According to ML-r2SCAN, amorphous SiO2/HfO2 with an oxide layer of 75% Ce and 25% W (remark: a learned potential made the glass; this method failed a lab check; the HfO2 is largely crystalline) has a threshold shift of -0.487 V.
At the ML-r2SCAN level, an amorphous SiO₂–HfO₂ dielectric stack incorporating a layer of Al–Sm–O with cation fractions of 75% Al and 25% Sm (remark: a learned potential made the glass; this method failed a lab check; the HfO2 is largely crystalline) shows a threshold shift of -0.081 V.
At the ML-r2SCAN level, an amorphous SiO₂–HfO₂ dielectric stack incorporating a layer of Li–Zr–O with cation fractions of 75% Li and 25% Zr (remark: a learned potential made the glass; this method failed a lab check; the HfO2 is largely crystalline) shows a threshold shift of -0.739 V.
At the ML-r2SCAN level, an amorphous SiO₂–HfO₂ dielectric stack incorporating a layer of W–Ta–O with cation fractions of 75% W and 25% Ta (remark: a learned potential made the glass; this method failed a lab check; the HfO2 is largely crystalline) shows a threshold shift of -0.216 V.
According to ML-r2SCAN, amorphous SiO2/HfO2 with an oxide layer of 75% Ta and 25% Sr (remark: a learned potential made the glass; this method failed a lab check; the HfO2 is largely crystalline) has a threshold shift of -0.440 V.
According to ML-r2SCAN, an amorphous SiO₂–HfO₂ dielectric stack incorporating a layer of Pm–Sr–O with cation fractions of 75% Pm and 25% Sr (remark: a learned potential made the glass; this method failed a lab check; the HfO2 is largely crystalline) has a threshold shift of -0.748 V.
According to ML-r2SCAN, an amorphous SiO₂–HfO₂ dielectric stack incorporating a layer of Hg–Mo–O with cation fractions of 50% Hg and 50% Mo (remark: a learned potential made the glass; this method failed a lab check; the HfO2 is largely crystalline) has a threshold shift of -0.660 V.
At the ML-r2SCAN level, an amorphous SiO₂–HfO₂ dielectric stack incorporating a layer of Pm–Li–O with cation fractions of 75% Pm and 25% Li (remark: a learned potential made the glass; this method failed a lab check; the HfO2 is largely crystalline) shows a threshold shift of -0.675 V.
According to ML-r2SCAN, a-SiO₂/(Dy,Lu)O_x/a-HfO₂ (interlayer with Dy:Lu = 50:50 and 10.9×10¹⁴ cations cm⁻²) (remark: a learned potential made the glass; this method failed a lab check; the HfO2 is largely crystalline) has a threshold shift of -0.309 V.
According to ML-r2SCAN, a-SiO₂/UO_x/a-HfO₂ (3.6×10¹⁴ U atoms/cm² in the interlayer) (remark: a learned potential made the glass; this method failed a lab check; the HfO2 is largely crystalline) has a threshold shift of -0.257 V.
According to ML-r2SCAN, an amorphous SiO₂–HfO₂ dielectric stack incorporating a layer of Sc–Ce–O with cation fractions of 75% Sc and 25% Ce (remark: a learned potential made the glass; this method failed a lab check; the HfO2 is largely crystalline) has a threshold shift of -0.304 V.
According to ML-r2SCAN, an amorphous SiO₂–HfO₂ dielectric stack incorporating a layer of Ta–Cs–O with cation fractions of 75% Ta and 25% Cs (remark: a learned potential made the glass; this method failed a lab check; the HfO2 is largely crystalline) has a threshold shift of -0.804 V.
At the ML-r2SCAN level, an amorphous SiO₂–HfO₂ dielectric stack incorporating a layer of Al–Pb–O with cation fractions of 75% Al and 25% Pb (remark: a learned potential made the glass; this method failed a lab check; the HfO2 is largely crystalline) shows a threshold shift of -0.209 V.
According to ML-r2SCAN, an amorphous SiO₂–HfO₂ dielectric stack incorporating a layer of Nd–Sr–O with cation fractions of 50% Nd and 50% Sr (remark: a learned potential made the glass; this method failed a lab check; the HfO2 is largely crystalline) has a threshold shift of -0.931 V.
At the ML-r2SCAN level, an amorphous SiO₂–HfO₂ dielectric stack incorporating a layer of V–C–O with cation fractions of 75% V and 25% C (remark: a learned potential made the glass; this method failed a lab check; the HfO2 is largely crystalline) shows a threshold shift of -0.279 V.
At the ML-r2SCAN level, amorphous SiO2/HfO2 with an oxide layer of 50% Nb and 50% Tl (remark: a learned potential made the glass; this method failed a lab check; the HfO2 is largely crystalline) shows a threshold shift of -0.640 V.